Approximate values from a learned model for real and hypothetical materials (not first-principles results):

With ML-r2SCAN, we obtain for PuIr2 [Fd-3m] an interband part of Im ε(ω) at a photon energy of 0.5 eV of 93.